ML estimates for known or invented materials (not calculations).

ML-r²SCAN+rVV10 gives amorphous Ge92Fe8 oxide (remark: a learned potential made the glass) a density of 3.67 g cm⁻³.
ML-r²SCAN+rVV10 predicts that amorphous W81As8Sb11 alloy (at.%) (remark: a learned potential made the glass) has a density of 15.77 g cm⁻³.
ML-r²SCAN+rVV10 predicts that a-Ge32As23Se45 (at.%) (remark: a learned potential made the glass) has a density of 4.57 g cm⁻³.
ML-r²SCAN+rVV10 predicts that a-As30Sb19Se51 (at.%) (remark: a learned potential made the glass) has a density of 4.84 g cm⁻³.
ML-r²SCAN+rVV10 gives amorphous Nb63Co25P6Al6 oxide (remark: a learned potential made the glass) a density of 4.28 g cm⁻³.
ML-r²SCAN+rVV10 gives a-GeO1.29N0.48 (remark: a learned potential made the glass) a density of 4.23 g cm⁻³.
ML-r2SCAN predicts that a-Mg13Ti12B75 (at.%) (remark: a learned potential made the glass) has a density of 3.91 g cm⁻³.
ML-r²SCAN+rVV10 gives a-Hf39As15Te10Se36 (at.%) (remark: a learned potential made the glass) a density of 8.72 g cm⁻³.
ML-r²SCAN+rVV10 gives a-(PbO)0.727(La2O3)0.07(SiO2)0.107(WO3)0.096 (remark: a learned potential made the glass) a density of 7.49 g cm⁻³.
ML-r²SCAN+rVV10 gives amorphous Y62Zr16Lu15Ti7 oxide (remark: a learned potential made the glass) a density of 5.74 g cm⁻³.
ML-r²SCAN+rVV10 predicts that amorphous In78Al13Ga9 oxide (remark: a learned potential made the glass) has a density of 6.36 g cm⁻³.
ML-r2SCAN predicts that amorphous Ir64Al22B14 alloy (at.%) (remark: a learned potential made the glass) has a density of 14.41 g cm⁻³.
ML-r²SCAN+rVV10 gives a-Sb42Te32Se26 (at.%) (remark: a learned potential made the glass) a density of 5.62 g cm⁻³.
ML-r²SCAN+rVV10 gives amorphous Ti70Ta30 oxide (remark: a learned potential made the glass) a density of 5.34 g cm⁻³.
ML-r²SCAN+rVV10 gives amorphous Ge16Ag11S73 (remark: a learned potential made the glass) a density of 3.18 g cm⁻³.
ML-r²SCAN+rVV10 predicts that a-Si12As16Se72 (at.%) (remark: a learned potential made the glass) has a density of 3.95 g cm⁻³.
ML-r2SCAN gives amorphous Zr54Al24Cr14Lu8 alloy (at.%) (remark: a learned potential made the glass) a density of 6.21 g cm⁻³.
ML-r²SCAN+rVV10 gives a-(SiO2)0.461(GeO2)0.281(B2O3)0.124(ZrO2)0.135 (remark: a learned potential made the glass) a density of 2.87 g cm⁻³.
ML-r2SCAN gives amorphous Co51Fe43P6 alloy (at.%) (remark: a learned potential made the glass) a density of 8.08 g cm⁻³.
ML-r²SCAN+rVV10 gives a-(HfO2)0.724(Y2O3)0.149(ZrO2)0.126 (remark: a learned potential made the glass) a density of 7.99 g cm⁻³.
ML-r²SCAN+rVV10 predicts that a-ZrO2–TiO2 (61 mol% ZrO2, 39 mol% TiO2) (remark: a learned potential made the glass) has a density of 4.95 g cm⁻³.
ML-r²SCAN+rVV10 predicts that a-Mg0.75Y0.14Ta0.11O0.72N0.34 (remark: a learned potential made the glass) has a density of 4.31 g cm⁻³.
ML-r²SCAN+rVV10 predicts that amorphous Ga47Si42Al11 oxide (remark: a learned potential made the glass) has a density of 3.47 g cm⁻³.
ML-r²SCAN+rVV10 predicts that a-Pb40Sb14S46 (at.%) (remark: a learned potential made the glass) has a density of 6.39 g cm⁻³.